## LaPd2Sn2 (I4/mmm), Pd and Sn on each other's sites, charge: 0
ML-DFT-r2SCAN results
close anti-site pair energy: 1.33 eV

## V3Os (Pm-3n), Os–V exchange defect, charge: 0
ML-DFT-r2SCAN results
close anti-site pair energy: 1.33 eV